Approximate values from a learned model (not first-principles results)

- Cu$_4$GaZn$_5$ [C2/m]: ML-DFT-r2SCAN reflectivity for light of wavelength 550 nm 72.3 %
- PdYZr [Cmcm]: ML-DFT-r2SCAN reflectivity for light of wavelength 550 nm 57.3 %
- BiIn$_9$Mg$_2$ [P4/mmm]: ML-DFT-r2SCAN reflectivity for light of wavelength 550 nm 87.6 %
- Ca$_2$Ga [P6$_3$/mmc]: ML-DFT-r2SCAN reflectivity for light of wavelength 550 nm 56.3 %
- As$_2$Li$_5$Sr [Immm]: ML-DFT-r2SCAN reflectivity for light of wavelength 550 nm 25.6 %
- GeMg$_6$Sc$_2$Y$_6$Zn$_3$ [P3m1]: ML-DFT-r2SCAN reflectivity for light of wavelength 550 nm 54.1 %
- MgMoSc$_2$ [P4/mmm]: ML-DFT-r2SCAN reflectivity for light of wavelength 550 nm 52.9 %
- Cd$_3$LaO$_{12}$Ti$_4$ [Im-3]: ML-r2SCAN+U reflectivity for light of wavelength 550 nm 15.8 %
- B$_3$PtSc$_4$ [Pmmm]: ML-DFT-r2SCAN reflectivity for light of wavelength 550 nm 45.4 %
- Hg4TeS3 [Fmmm]: ML-r2SCAN+rVV10 reflectivity for light of wavelength 550 nm 33.8 %
- AgAl$_2$MgSr [Imm2]: ML-DFT-r2SCAN reflectivity for light of wavelength 550 nm 59.7 %
- FeRuMn4 [F-43m]: ML-DFT-r2SCAN reflectivity for light of wavelength 550 nm 60.2 %